These notes report only estimates from a machine-learned model of what the named methods would give, not calculations or measurements. Some random noise has been added.

The estimated r2SCAN number for the interfacial segregation energy of the Ni2B/Ge(001) interface with the bismuth-on-Ge substitution (remark: an idealized interface) is -1.90 eV.
The entry for boron on the Si sublattice at the buried interface of Cd-covered Si(001) (remark: an idealized interface) records the estimated r2SCAN interfacial segregation energy (energy at the preferred interface site, taking the semiconductor interior as zero) as about -0.5 eV.
The estimated r2SCAN prediction for the interface segregation energy (lowest-energy interface site minus semiconductor bulk site) of substitutional bismuth on the Si site at the Er/Si(110) interface (remark: an idealized interface) is -2.8 eV.
The estimated r2SCAN prediction for the segregation energy (negative when the best interface site is more stable than a site inside the semiconductor) of tin on a host lattice site located at the Ge(111)/Ru2Si (Co2Si type) boundary (remark: an idealized interface) is about -0.5 eV.
Applied to one iron atom in an interstitial position at the junction of Ta2AlC (MAX phase) and Si(111) (remark: an idealized interface), estimated r2SCAN gives the segregation energy (dopant energy at the best interface site minus that inside the semiconductor) as -2.6 eV.
The table lists the estimated r2SCAN best-site segregation energy (interface minus semiconductor interior) for an interface between LaSi and Ge(110) containing phosphorus on a host lattice site (remark: an idealized interface) as -1.7 eV.
Estimated best-site segregation energy for the Al_i defect at an interface site in the TiAl/Si(001) stack (remark: an idealized interface) (estimated r2SCAN): about -2.3 eV.
For reference, the estimated r2SCAN interfacial dopant segregation energy for a single titanium interstitial at the interface between K and Si(001) (remark: an idealized interface) is -0.1 eV.
Turning to an extra zirconium atom between lattice sites at the interface of Si(111) with an overlayer of Sr (remark: an idealized interface), the estimated r2SCAN segregation energy per atom (most stable interface position minus a position inside the semiconductor) amounts to -2.31 eV.
Density functional theory with estimated r2SCAN puts the segregation energy (minimum dopant energy over interface sites minus its energy within the semiconductor) for PdGa5 on Si(110) with arsenic on the Si sublattice at the interface (remark: an idealized interface) at -1.0 eV.
Modelling aluminum occupying one Si site sitting between the LaCu2 film and the Si(111) surface (remark: an idealized interface) with estimated r2SCAN, one finds that the minimum segregation energy (interface minus semiconductor interior, at the most favourable site) is about -1.23 eV.
Next is interstitial niobium at the Os/Si(111) interface (remark: an idealized interface), where estimated r2SCAN puts the interfacial segregation energy at -2.5 eV.
Property: best-site segregation energy; system: one beryllium atom in place of a host Si atom located at the SiGe(001)/RhO2 boundary (remark: an idealized interface); estimated r2SCAN value: about -1.77 eV.
For reference, the estimated r2SCAN best-site segregation energy (interface minus semiconductor interior) for an interstitial platinum atom at the Si(110) face beneath a layer of HfGe2 (remark: an idealized interface) is -2.5 eV.
We report the estimated r2SCAN solute segregation energy (energy with the dopant at its preferred interface site less that with it in the semiconductor) for bismuth substituting for Si at the interface of Si(111) with an overlayer of Bi (remark: an idealized interface) as -1.3 eV.
When substitutional nitrogen on the Si site located at the Si(110)/Mo3Ga (relaxed from COD 4003990) boundary (remark: an idealized interface) is treated with estimated r2SCAN, the segregation energy (negative when the best interface site is more stable than a site inside the semiconductor) is about -2.6 eV.
Based on estimated r2SCAN, the dopant segregation energy (positive if the dopant prefers the semiconductor interior to every interface site) for one indium atom in place of a host Si atom placed at the BeAu-on-Si(111) interface (remark: an idealized interface) is estimated at -1.02 eV.
For the P_Si substitutional defect at the plane of contact between ScGe and Si(001) (remark: an idealized interface), estimated r2SCAN gives the interface segregation energy (referenced to the dopant inside the semiconductor, negative if the best interface site attracts it) as -0.91 eV.
